Estimates, from a fitted model

Table. ML-estimated Debye θ [K].
intermetallic Gd0.15Ce0.85SnRh: 241
K2Ta3Si4B2Ru9: 335
gold iron antimonide (AuFe4Sb12): 287
ReP0.8As0.2OCl8: 145
intermetallic TlCrNi4: 301
BaPd2Tl: 158
N0.93Zr0.07 (Im-3m, cubic): 241
Im-3m V0.31Ta0.69: 261
intermetallic Fe0.6Ta0.4: 389
BaInI: 143
Pd0.1Rh0.9: 440
intermetallic Gd4IrMg: 186
MgSiO2: 697
Y3O4: 477
intermetallic DyZn2: 278
SmTi2BiMo3Au2: 241
CeZnSb: 254
K1.9Rb0.1PtTe2: 157
GdI2O8: 275
intermetallic GdTiZr: 235
intermetallic LaNiY2: 184
HoZn2In: 274
ZrV2Si4: 614
calcium lead sulfide (Ca5Pb2S6) (P-31m, trigonal): 278
titanium iron oxide (Ti2FeO4): 554
EuSi4As12: 259
Fe3NO: 439
W0.75Te0.25O2: 285
cerium silicide (Ce3Si2): 228
LuO0.05Pt0.95Cu4: 273
Nd3AlC2: 307
EuPd2Si1.87Ge0.13: 267